Provenance: each value below was estimated by a machine-learned model emulating the named method, and none was calculated or measured. Some random noise has been added.

Note on the Ru_Si–Y_Si complex in zinc-blende Si0.5Ge0.5 (compositionally ordered alloy): pair binding energy (isolated defects minus complex) for neutral pair from neutral constituents with ML-estimated HSE06 hybrid DFT is 0.7 eV.
We report the ML-estimated HSE06 hybrid DFT interstitial-to-cluster binding energy for the complex formed when a single Li interstitial joins a vacancy whose nearest neighbours include four S in diamond cubic silicon (Fd-3m) (remark: all defects neutral) as 1.0 eV.
As for a vacant site bordered by one Te and three Ga in substitutional positions in diamond cubic Si (remark: all defects neutral), the total cluster binding energy with ML-estimated HSE06 hybrid DFT comes out at 6.51 eV.
If you need the binding energy Eb (neutral defects, energy cost of separating the pair) for the Au_Zr–Na_Hf center in ordered Hf0.5Zr0.5O2 (Pc, No. 7, ordered alloy), ML-estimated HSE06 hybrid DFT gives about 0.8 eV.
